Machine-learning estimates, not calculations

monoclinic ZrO2 (P21/c), W_Zr-Li_i complex; ML-predicted HSE06 (remark: shallow levels aren't counted); transition level above valence band (-1/-2) 5.16 eV
4H-SiC (P63mc), S on C's site next to Zn on C's site; ML-predicted HSE06; charge-conserving binding energy for S_C(+2) + Zn_C(0) → S_C–Zn_C(+2) 0.47 eV
o-HfO2 (Pca21), nearest-neighbour configuration of Lu substituting for Hf and the Co interstitial; ML-predicted HSE06 (remark: shallow levels aren't counted); transition level above valence band (-1/-2) 5.2 eV
β-Ga2O3, single Na atom replacing Ga and a vacant Ga site side by side; surrogate HSE06; binding energy in the neutral charge state 2.35 eV
α-Al2O3, K on Al's site next to Ti on Al's site; ML-predicted HSE06 (remark: shallow levels aren't counted); ε(0/-1) referenced to the valence band edge 1.48 eV
InGaZnO4 (P2/m), tin on the indium site beside substitutional beryllium on the indium sublattice, an ordered alloy; estimated HSE06; binding energy for Be_In(+1) + Sn_In(+1) → Be_In–Sn_In(+2) -0.2 eV
quartz (SiO2) (P3221), complex of sulfur substituting for oxygen and a F_i interstitial; estimated HSE06; pair binding energy at total charge +3 2.83 eV
bixbyite In2O3 (Ia-3), C substituting for O paired with a Na_In substitution; estimated HSE06 (remark: shallow levels aren't counted); ε(+4/+2) referenced to the valence band edge 1.85 eV
GaAs, 0 state of Mn in interstitial configuration, zinc-blende; ML-predicted HSE06; migration enthalpy 0.42 eV
germanium, substitutional S on the Ge sublattice next to an O atom at an interstitial site; ML-HSE06; binding energy (Fermi level at the conduction band's bottom) 0.62 eV
elemental silicon, vanadium at an interstitial site paired with vanadium at an interstitial site; ML-HSE (remark: shallow levels aren't counted); (2+/+) defect level above the top of the valence band 0.42 eV